Within ML-r2SCAN, a (100) slab of Ni2SrS3 in P41212 is found to have a surface energy γ of 0.63 J/m2.
Within ML-r2SCAN, the (210) surface of YCuSn in F-43m is found to have a surface energy γ of 1.43 J/m2.
Within ML-r2SCAN, a (210) slab of GaIn8Ag3 in C2 is found to have a surface energy γ of 0.57 J/m2.
Within ML-r2SCAN, a (110) slab of Fe2AuCuMo2 in Immm is found to have a surface energy γ of 2.05 J/m2.
A (111) slab of CrGa2InS6 in C2/c was studied in ML-r2SCAN, where its surface energy γ equals 0.52 J/m2.
A (01-12) slab of AuZn3Ti2 in P-3m1 was studied in ML-r2SCAN, where its surface energy γ equals 1.53 J/m2.
Within ML-r2SCAN, a (20-1) slab of InPtBa3 in C2/m is found to have a surface energy γ of 0.35 J/m2.
Within ML-r²SCAN+rVV10, a (02-21) slab of Mg15Y2Ag2 in R-3m is found to have a surface energy γ of 1.01 J/m2.